Properties predicted by machine learning for real and hypothetical materials (not calculations):

We ran ML-r²SCAN on Ag3Na9Pd2S6Se4 [Pc, no. 7] (at 300 K) and found that its lattice thermal conductivity κ_l in the absence of isotopic disorder is 0.55 W/mK. We ran ML-r²SCAN on ordered Li2Ge0.5Si0.5O3 [Pmn21, no. 31] (at 300 K) and found that its lattice thermal conductivity κ_l in the absence of isotopic disorder is 14.1 W/mK. We ran ML-r²SCAN on BeI2O6 [C2/c, no. 15] (at 300 K) and found that its lattice thermal conductivity κ_l in the absence of isotopic disorder is 2.63 W/mK. When Ba7Lu6O18Zr [R-3, no. 148] (at 300 K) is calculated with ML-r²SCAN, the lattice thermal conductivity κ_l in the absence of isotopic disorder is 2.15 W/mK. When francium tin oxide (Fr2SnO3) [Cmcm, no. 63] (at 300 K) is calculated with ML-r²SCAN, the lattice thermal conductivity κ_l in the absence of isotopic disorder is 1.23 W/mK. We ran ML-r²SCAN on EuZrF7 [P21] (at 300 K) and found that its lattice thermal conductivity κ_l in the absence of isotopic disorder is 0.96 W/mK. When barium tantalum oxide (Ba4Ta2O9) [Pmn21, no. 31] (at 300 K) is calculated with ML-r²SCAN, the lattice thermal conductivity κ_l in the absence of isotopic disorder is 1.02 W/mK. We ran ML-r²SCAN on Hg2GeSiP4 [I-4] (at 300 K) and found that its lattice thermal conductivity κ_l in the absence of isotopic disorder is 2.51 W/mK. When BeGd2GeO6 [C2, no. 5] (temperature: 300) is calculated with ML-r²SCAN, the lattice contribution to the thermal conductivity at 300 K (directional average, single isotope per element, r2SCAN + BTE) is 7.4 W/mK. When barium samarium aluminum oxide (BaSmAlO4) [I4mm, no. 107] is calculated with ML-r²SCAN, the lattice contribution to the thermal conductivity at 300 K (directional average, single isotope per element, r2SCAN + BTE) is 6.3 W/mK. We ran ML-r²SCAN on Ga2In4S15Si3 [P-1, no. 2] (at 300 K) and found that its lattice thermal conductivity κ_l in the absence of isotopic disorder is 1.64 W/mK. We ran ML-r2SCAN+U on manganese calcium nickel fluoride (MnCaNiF6) [C2/c, no. 15] (at 300 K) and found that its lattice thermal conductivity κ_l in the absence of isotopic disorder is 3.5 W/mK. When Au3Cs3RbSe9Ti2 [P222, no. 16] (at 300 K) is calculated with ML-r²SCAN, the lattice thermal conductivity κ_l in the absence of isotopic disorder is 0.33 W/mK. We ran ML-r²SCAN on strontium terbium ruthenium oxide (Sr2TbRuO6) [P21/c, no. 14] (at 300 K) and found that its lattice thermal conductivity κ_l in the absence of isotopic disorder is 3.13 W/mK. We ran ML-r2SCAN+rVV10 on As3GeNaSi2 [Pnma, no. 62] (temperature: 300) and found that its lattice contribution to the thermal conductivity at 300 K (directional average, single isotope per element, r2SCAN + BTE) is 2.65 W/mK. We ran ML-r²SCAN on Ca8LaNb4Sc3Se24 [P21/c, no. 14] (at 300 K) and found that its lattice thermal conductivity κ_l in the absence of isotopic disorder is 0.84 W/mK. We ran ML-r2SCAN+U on MnGeO3 [P-1] (at 300 K) and found that its lattice thermal conductivity κ_l in the absence of isotopic disorder is 3.6 W/mK. When Ti3Al2Sb2W2O19 [P42nm] (at 300 K) is calculated with ML-r2SCAN+U, the lattice thermal conductivity κ_l in the absence of isotopic disorder is 11.5 W/mK. When francium copper oxide (FrCu3O2) [P-3m1, no. 164] (temperature: 300) is calculated with ML-r²SCAN, the lattice contribution to the thermal conductivity at 300 K (directional average, single isotope per element, r2SCAN + BTE) is 1.29 W/mK. When Po2SeS2O [C222] (at 300 K) is calculated with ML-r2SCAN+rVV10, the lattice thermal conductivity κ_l in the absence of isotopic disorder is 1.30 W/mK. When silver gold tantalum telluride (Ag3Au3Ta2Te8) [R3m, no. 160] is calculated with ML-r2SCAN+rVV10, the lattice contribution to the thermal conductivity at 300 K (directional average, single isotope per element, r2SCAN + BTE) is 1.38 W/mK. We ran ML-r2SCAN+rVV10 on ordered Hg0.5Zn0.5Te [Cm, no. 8] (at 300 K) and found that its lattice thermal conductivity κ_l in the absence of isotopic disorder is 1.00 W/mK. When O6SiSn2 [C2/c, no. 15] is calculated with ML-r²SCAN, the lattice contribution to the thermal conductivity at 300 K (directional average, single isotope per element, r2SCAN + BTE) is 3.3 W/mK. We ran ML-r2SCAN+rVV10 on sodium lanthanum scandium telluride (Na3LaSc2Te6) [C2/m, no. 12] (at 300 K) and found that its lattice thermal conductivity κ_l in the absence of isotopic disorder is 1.70 W/mK.